Rough figures, taken from calculations and perturbed at random.

Using approximate r2SCAN+rVV10 with HSE06 band edges, we find that the electron barrier from the lower sheet into the upper for the 2D heterostructure BiTeBr/BiOBr is -0.49 eV.
For reference, the approximate r2SCAN+rVV10 with HSE06 band edges electron barrier from the lower sheet into the upper for the 2D heterostructure In2Se3-tet/PtS2 is 0.4 eV.
Property: electron barrier from the lower sheet into the upper; system: the 2D heterostructure Mg(OH)2/SnS; approximate r2SCAN+rVV10 with HSE06 band edges value: about 1.70 eV.
At the approximate r2SCAN+rVV10 with HSE06 band edges level, the electron barrier from the lower sheet into the upper for the 2D heterostructure WSi2N4/Mo0.5W0.5Se2 is 0.7 eV.
